Neural-network predictions (not calculations):

With ML-HSE06, we obtain for CoAl2Se4 (P-42c) an optical anisotropy Δn of 0.03. Calculations on Cs<sub>2</sub>Ag<sub>2</sub>HgRhF<sub>12</sub> (C2/c) with ML-HSE06 yield an optical anisotropy Δn of 0.36.